Sr9Hf3Zn20Si6Au2 (R32) | ML-DFT-r2SCAN | predicted bandgap energy: 0.0 eV
amorphous Te79Se10As6Al5 | ML-DFT-HSE06 (remark: a learned potential made the glass) | predicted bandgap energy with band tails omitted: 1.2 eV
amorphous Te49As31S17Si3 | ML-r2SCAN+rVV10 (remark: a learned potential made the glass) | E-modulus: 18 GPa
La6Zr6Zn21CuPt6 (C2) | ML-DFT-r2SCAN | plasma frequency: 2.2 eV
Pt, isolated Ge solute atom | ML-DFT-r2SCAN | enthalpy of dissolution of the solute from its elemental form: -0.7 eV
In3CoP4 (P-43m), migration of the Co interstitial, ion charge: 3, path: the easiest | ML-r2SCAN on a learned potential's paths | migration energy barrier: 1.3 eV
amorphous Se59Ge25P16 | ML-r2SCAN+rVV10 (remark: a learned potential made the glass) | formation energy E_f: -0.1 eV atom⁻¹
Ag (111) in contact with KBr (110) (rock salt type) | ML-r2SCAN+rVV10 with HSE06 band edges | Schottky barrier height for electrons: 2.4 eV
CaSe (Fm-3m) | ML-DFT-HSE06 | clamped-ion dielectric permittivity ε(∞): 5.0
TiSnO3 (R3m) | ML-DFT-r2SCAN | enthalpy of formation: -2.5 eV atom⁻¹
amorphous Si93Ti4Sr3 oxynitride with 6% N | ML-DFT-r2SCAN (remark: a learned potential made the glass) | energy of formation: -2.8 eV atom⁻¹
AgSeO2F (P21/m) | ML-DFT-r2SCAN (remark: without LO-TO splitting) | top zone-centre optical mode: 811 cm^-1
Sc8O3N5 (R-3m), (10-11) surface | ML-DFT-r2SCAN | E_ads of H2O (r2SCAN): -1.4 eV
Mg (0001) in contact with Pb-terminated PbTiO3 (100) (tetragonal perovskite type) | ML-r2SCAN+rVV10 with HSE06 band edges | Schottky barrier height for electrons: 0.8 eV
Ce2ZrSe5 (Pnma), F on Se's site, in the growth that favours it most | ML-r2SCAN+rVV10 with HSE06 band edges (remark: further charges may be stable) | defect formation enthalpy with the Fermi energy at midgap: 0.6 eV
Ti (10-10) [P63/mmc]/Cu2CdGeSe4 (001) [I-42m] interface | ML-r2SCAN+rVV10 with HSE06 band edges (remark: this method failed a lab check) | Schottky barrier height for electrons: 0.4 eV
C16H14Br2N2 (P21/c) | ML-DFT-r2SCAN | clamped-ion dielectric permittivity ε(∞): 3.1
Zn5Be2O7 (C2) | ML-DFT-r2SCAN | incompressibility: 166 GPa
amorphous La2O3-HfO2-SiO2 (molar ratio 60:27.2:12.8) | ML-r2SCAN with HSE06's shift (remark: a learned potential made the glass; this method failed a lab check) | predicted optical gap E_opt from Tauc extrapolation: 5.2 eV
Ta2Pt3Se8 (Pbam), W on Ta's site, in the growth that favours it most | ML-r2SCAN with HSE06 band edges (remark: further charges may be stable) | defect formation enthalpy with the Fermi energy at midgap: 0.5 eV
Ta5B6 (Pbam), (031) surface | ML-DFT-r2SCAN | surface energy: 3.1 J/m²
CaY7Ni7Pt16Rh (I-4m2), (114) surface | an ML model of the study of adsorption in HSE06 (starting from r2SCAN+rVV10's structures) | sulfur adsorption energy calculated with the HSE06 hybrid functional: -2.4 eV
YPoCl (Pmmn) | ML-r2SCAN+rVV10 | predicted bandgap energy: 1.1 eV
Ti4InSbSe4S4 (Cmc21) | ML-DFT-HSE06 | predicted bandgap energy: 0.6 eV
CaNi2Al (P63/mmc) | ML-DFT-r2SCAN | enthalpy of formation: -0.3 eV atom⁻¹
Ca3HgTe3Se (Pm-3m) | ML-r2SCAN+rVV10 | predicted bandgap energy: 0.0 eV
AlYO3 (R-3c), neutral point defect Va_O, O-rich | ML-DFT-HSE06 | formation energy E_f: 6.8 eV
ScInTe3 (Cmc21) | ML-DFT-r2SCAN | shear modulus: 12 GPa
amorphous Sc66Sb34 oxynitride with 20% N | ML-DFT-r2SCAN (remark: a learned potential made the glass) | energy of formation: -2.4 eV atom⁻¹
amorphous GeO2-SrO (molar ratio 61:39) | ML-DFT-HSE06 (remark: a learned potential made the glass) | predicted bandgap with tail states: 4.6 eV
monolayer SnSe on Pd(100) | ML-r2SCAN+rVV10 with HSE06 band edges (remark: this method failed a lab check) | Schottky barrier height for electrons: 0.6 eV
Ti with Nb in solid solution (450 K) | ML-DFT-r2SCAN | free energy change per solute atom on segregation from the bulk to grain boundaries: -0.3 eV